# A fitted model's guesses for known or invented materials

Lu2WO6 (space group P212121) | ML-r²SCAN | effective mass of a hole (m*<sub>h</sub>): 11.5 m0